{"formula": "SrGaAlSe4", "sg": "P4/nbm, tetragonal", "case": "at a temperature of 300 K", "xc": "ML-r2SCAN+rVV10", "lattice thermal diffusivity (D_lat) [mm²/s]": 2.0}
{"formula": "LiMgScBr6", "sg": "P-31c", "case": "at 300 K", "xc": "ML-r2SCAN+rVV10", "lattice thermal diffusivity (D_lat) [mm²/s]": 0.7}
{"formula": "BaZnSb3F13", "sg": "Pbca", "case": "at 300 K", "xc": "ML-r2SCAN", "lattice thermal diffusivity (D_lat) [mm²/s]": 0.32}
{"formula": "CeAl4C4", "sg": "I4/m, tetragonal", "case": "at a temperature of 300 K", "xc": "ML-r2SCAN", "lattice thermal diffusivity (D_lat) [mm²/s]": 7}
{"formula": "HgV2O6", "sg": "P-31m", "case": "at 300 K", "xc": "ML-r2SCAN", "lattice thermal diffusivity (D_lat) [mm²/s]": 1.1}
{"formula": "Na2Cu2NpS4", "sg": "C2/m, monoclinic", "case": "at a temperature of 300 K", "xc": "ML-r2SCAN", "lattice thermal diffusivity (D_lat) [mm²/s]": 0.8}
{"formula": "ZnTeP2O7", "sg": "Pm", "case": "at 300 K", "xc": "ML-r2SCAN+U", "lattice thermal diffusivity (D_lat) [mm²/s]": 0.9}
{"formula": "CaHfTeO6", "sg": "P-31c, trigonal", "case": "at a temperature of 300 K", "xc": "ML-r2SCAN", "lattice thermal diffusivity (D_lat) [mm²/s]": 2.8}